Estimates, from a fitted model

Table. ML-estimated linear thermal expansion coefficient [ppm/°C].
MgNi1.5Mn1.5C | 12.2
Sn₀.₉₇Si₀.₀₃ | 15.1
Ru₃Ga | 9.5
CrTc2 | 8.5
LaCrN₀.₅₄O₂.₄₆ | 9.0
SnSeO₄ | 18.0
Ir₀.₈₅Rh₀.₁₅ | 6.8
Zn₂Er₂O₅ | 8.2
AuRe₂Pr | 9.0
La0.5Nd0.7Sr2.7RuO7.31 | 10.2
Ru₂MgGe₂ (I4/mmm) | 10.8
CdRb₂GeSe₄ | 27.2
Zr₃P₂ (P4/mbm) | 9.3
La₂In₀.₂Ga₀.₈FeO₆ | 9.8
Ti5MoC6 | 7.9
Sn₀.₅₉Ce₀.₄₁O₂ | 6.5
Mg₃.₄₉Dy₀.₀₀₉₇Tb₀.₀₀₀₃Sb₂ | 23.1
KTa₀.₄₉Nb₀.₅₁O₃ | 7.6
InCd₂CuS₄ | 6.9
RhO (Pnma) | 7.3
SCl₂ | 34.7
Pt₀.₇₈Ir₀.₂₂ (Fm3̄m) | 8.3
YbHO2 | 10.3
Ge₄Ru₃ | 9.8
Fe₁₁NaO₁₇ | 9.9
NbYb₃O₇ | 9.0
Pb₁.₅₂Ca₀.₀₀₁C₀.₄₇₉O₃ | 19.5
Gd0.02Tm0.98 | 12.2
Co₃O (Pnma) | 12.0
Li₂₄Se₁₃₆ | 28.1
ErLiSrF₆ | 17.6
Zn₃BN₃ | 9.6